Surrogate-model predictions

Compound	Method	Remark	Work of separation [J/m²]
fcc Al(100)/monoclinic Ta2O5(100) interface	estimated r²SCAN+rVV10	this method failed a lab check: work of separation	0.91